Within ML-r2SCAN+rVV10, a-S46Sb41Te13 (remark: a learned potential made the glass) is found to have a gravimetric density of 4.58 g/cm^3. Within ML-r2SCAN, Co69Sc16B8Fe7 metallic glass (remark: a learned potential made the glass) is found to have a gravimetric density of 7.16 g/cm^3. Within ML-r2SCAN+rVV10, amorphous Bi63Si26B11 oxynitride with 34% N (remark: a learned potential made the glass) is found to have a gravimetric density of 6.67 g/cm^3. Within ML-r2SCAN+rVV10, amorphous Ta81Hf19 oxide (remark: a learned potential made the glass) is found to have a gravimetric density of 7.85 g/cm^3. a-ZnO-GeO2-WO3-SiO2 (molar ratio 37:29:29:5) was studied in ML-r2SCAN+rVV10 (remark: a learned potential made the glass), where its gravimetric density equals 5.21 g/cm^3. Within ML-r2SCAN+rVV10, a-Zr0.53Nb0.3Sc0.17O1.08N0.66 (remark: a learned potential made the glass) is found to have a gravimetric density of 5.30 g/cm^3. amorphous Sr74Pb16Al10 oxide was studied in ML-r2SCAN+rVV10 (remark: a learned potential made the glass), where its gravimetric density equals 5.18 g/cm^3. a-Al2O3-HfO2-La2O3 (molar ratio 39.5:45:15.5) was studied in ML-r2SCAN+rVV10 (remark: a learned potential made the glass), where its gravimetric density equals 5.94 g/cm^3. amorphous Al87Si7Ca6 oxide was studied in ML-r2SCAN+rVV10 (remark: a learned potential made the glass), where its gravimetric density equals 3.07 g/cm^3. a-Sn0.81In0.13Zn0.06O1.875 was studied in ML-r2SCAN+rVV10 (remark: a learned potential made the glass), where its gravimetric density equals 6.59 g/cm^3. Within ML-r2SCAN+rVV10, a-Si39Se36Ge25 (remark: a learned potential made the glass) is found to have a gravimetric density of 3.84 g/cm^3. a-Ta50Al35Se15 was studied in ML-r2SCAN+rVV10 (remark: a learned potential made the glass), where its gravimetric density equals 10.32 g/cm^3. a-La2O3-Al2O3 (32 mol% Al2O3, balance La2O3) was studied in ML-r2SCAN+rVV10 (remark: a learned potential made the glass), where its gravimetric density equals 5.49 g/cm^3. amorphous SiO2/La2O3-doped P2O5 (13.1 mol% SiO2 and 4.7 mol% La2O3) was studied in ML-r2SCAN+rVV10 (remark: a learned potential made the glass), where its gravimetric density equals 2.69 g/cm^3. Within ML-r2SCAN+rVV10, a-Se81Sb12Ag7 (remark: a learned potential made the glass) is found to have a gravimetric density of 4.96 g/cm^3. a-ZrO2-Ta2O5-SiO2-Nb2O5 (molar ratio 65.5:14.9:15.5:4.2) was studied in ML-r2SCAN+rVV10 (remark: a learned potential made the glass), where its gravimetric density equals 5.69 g/cm^3. a-Se92W8 was studied in ML-r2SCAN+rVV10 (remark: a learned potential made the glass), where its gravimetric density equals 4.46 g/cm^3. Within ML-r2SCAN, a-B71Nb29 (remark: a learned potential made the glass) is found to have a gravimetric density of 6.33 g/cm^3. Within ML-r2SCAN+rVV10, a-SiO2-HfO2-SnO2 (19 mol% HfO2 and 6 mol% SnO2, balance SiO2) (remark: a learned potential made the glass) is found to have a gravimetric density of 3.55 g/cm^3. a-La0.95Sc0.05O0.95N0.37 was studied in ML-r2SCAN+rVV10 (remark: a learned potential made the glass), where its gravimetric density equals 6.00 g/cm^3. Within ML-r2SCAN+rVV10, a-Al2O3-MgO-Ta2O5 (molar ratio 62.5:33.3:4.2) (remark: a learned potential made the glass) is found to have a gravimetric density of 3.51 g/cm^3. Within ML-r2SCAN, amorphous Fe52Co33B15 (remark: a learned potential made the glass) is found to have a gravimetric density of 7.82 g/cm^3. amorphous P72Ag16Sn12 oxide was studied in ML-r2SCAN+rVV10 (remark: a learned potential made the glass), where its gravimetric density equals 3.53 g/cm^3. amorphous CaO-doped HfO2 (6 mol% CaO) was studied in ML-r2SCAN+rVV10 (remark: a learned potential made the glass), where its gravimetric density equals 9.18 g/cm^3.